Crystal  Theory  Remark  Predicted Tauc gap [eV]
amorphous aluminum tungsten oxide (Al0.83W0.17O1.755)  ML-r²SCAN with HSE06's shift  a learned potential made the glass; this method failed a lab check  4.35
amorphous tantalum scandium oxide (Sc/(Ta+Sc) = 0.31)  ML-r²SCAN with HSE06's shift  a learned potential made the glass; this method failed a lab check  4.79
amorphous Sb-Na-Te (33 at.% Na and 27 at.% Te, balance Sb)  ML-r²SCAN with HSE06's shift  a learned potential made the glass; this method failed a lab check  0.88
amorphous phosphorus magnesium oxide (P0.91Mg0.09O2.365)  ML-r²SCAN with HSE06's shift  a learned potential made the glass; this method failed a lab check  7.35
amorphous La52Si26Ba22 oxynitride with 27% N  ML-r²SCAN with HSE06's shift  a learned potential made the glass; this method failed a lab check  3.44
amorphous Te-S-Ge (35 at.% S and 28 at.% Ge, balance Te)  ML-r²SCAN with HSE06's shift  a learned potential made the glass; this method failed a lab check  0.87
amorphous silicon germanium calcium oxide (Si0.79Ge0.15Ca0.06O1.94)  ML-r²SCAN with HSE06's shift  a learned potential made the glass; this method failed a lab check  6.10
amorphous tantalum lanthanum aluminum oxide (La/(Ta+La+Al) = 0.31, Al/(Ta+La+Al) = 0.27)  ML-r²SCAN with HSE06's shift  a learned potential made the glass; this method failed a lab check  5.09